# Learned estimates of DFT results for known or invented materials (not simulated directly)

Calculations on orthorhombic V$_{6}$Fe$_{5}$Ni [Immm] with ML-r2SCAN yield a ħω_p of 4.15 eV.
With ML-r2SCAN, we obtain for hexagonal LaDyBe$_{6}$Ge$_{8}$Pt$_{6}$ [P$\bar{6}$m2] a ħω_p of 3.88 eV.
With ML-r2SCAN, we obtain for cubic La$_{8}$Se$_{3}$S$_{3}$ [P$\bar{4}$3n] a r2SCAN plasma frequency of 1.77 eV.
Calculations on tetragonal In$_{5}$Sn$_{4}$Bi [P4/mmm] with ML-r2SCAN yield a ħω_p of 8.73 eV.